Output of a DFT surrogate for real and hypothetical materials (not first-principles results):

Within ML-DFT-r2SCAN, ScHf₂Ni₄Si₄ (scandium hafnium nickel silicide) [No. 71] is found to have an ω_p,min of 1.9 eV.

Sc₂RhPt intermetallic [No. 123] was studied in ML-DFT-r2SCAN, where its ω_p,min equals 5.6 eV.

Y₃Fe₂Sn₄ intermetallic [No. 2] was studied in ML-DFT-r2SCAN, where its ω_p,min equals 1.5 eV.

Within ML-DFT-r2SCAN, Sr₂Ir₃ZnAl₄ intermetallic [No. 38] is found to have an ω_p,min of 2.8 eV.

Lu5Se5O2 [C2/m] was studied in ML-DFT-r2SCAN, where its ω_p,min equals 0.8 eV.

Within ML-r2SCAN+rVV10, Ca₃La₂Ga₂Au₃ intermetallic [No. 64] is found to have an ω_p,min of 1.8 eV.

La₂Zn₇Ga₂Fe₆Ni₄ [No. 10] was studied in ML-DFT-r2SCAN, where its ω_p,min equals 2.2 eV.

Within ML-DFT-r2SCAN, Ca₃Ni₈Au intermetallic [No. 160] is found to have an ω_p,min of 2.6 eV.

Within ML-DFT-r2SCAN, TaPd10Pt8Rh12 [P-6m2] is found to have an ω_p,min of 3.8 eV.

Within ML-DFT-r2SCAN, SrPdRe₃ intermetallic [No. 63] is found to have an ω_p,min of 2.0 eV.

Within ML-DFT-r2SCAN, TiTa₃N₆ (titanium tantalum nitride) [No. 22] is found to have an ω_p,min of 2.0 eV.

Sc₃NSF [No. 11] was studied in ML-DFT-r2SCAN, where its ω_p,min equals 1.4 eV.

TiWB₃ (titanium tungsten boride) [No. 63] was studied in ML-DFT-r2SCAN, where its ω_p,min equals 4.3 eV.

Within ML-DFT-r2SCAN, Ag₆TaF₁₂ (silver tantalum fluoride) [No. 148] is found to have an ω_p,min of 0.3 eV.

Within ML-DFT-r2SCAN, CoPd₈Ag₂ intermetallic [No. 12] is found to have an ω_p,min of 4.0 eV.

Hf6NiSi2 [P63/mmc] was studied in ML-DFT-r2SCAN, where its ω_p,min equals 2.4 eV.

AgBiRbO4 [Imma] was studied in ML-r2SCAN+U, where its ω_p,min equals 0.2 eV.

Pd₅SnP (palladium tin phosphide) [No. 123] was studied in ML-DFT-r2SCAN, where its ω_p,min equals 4.2 eV.

Sc₄Pd₃Ag intermetallic [No. 123] was studied in ML-DFT-r2SCAN, where its ω_p,min equals 5.4 eV.

Within ML-DFT-r2SCAN, Mg₂NiGe₈ (magnesium nickel germanide) [No. 123] is found to have an ω_p,min of 5.9 eV.

Within ML-DFT-r2SCAN, SrPd₄Sb (strontium palladium antimonide) [No. 65] is found to have an ω_p,min of 4.0 eV.

Hf₅Ta₃₅Al₂Ga₁₄Ge₈ [No. 11] was studied in ML-DFT-r2SCAN, where its ω_p,min equals 1.8 eV.

Y₂NiAu₃Sr₄ intermetallic [No. 115] was studied in ML-DFT-r2SCAN, where its ω_p,min equals 2.0 eV.

Pd5Pt4Ag [P4/mmm] was studied in ML-DFT-r2SCAN, where its ω_p,min equals 4.6 eV.